OsCu3FeY5O16 (P3m1) | ML-r2SCAN+U | universal elastic anisotropy (AU) 0.30
SnRa2Te3F2 (Pnma) | ML-r2SCAN and r2SCAN+rVV10 | highest longitudinal-optic (LO) polar mode frequency 307 cm⁻¹
AgYSrSe2S (Cmcm) | ML-r2SCAN+rVV10 | electron DOS effective mass 0.76 mₑ
TlGeICl2 (Cm) | ML-r2SCAN+rVV10 shifted to the HSE06 gap | birefringence in the long-wavelength limit 0.33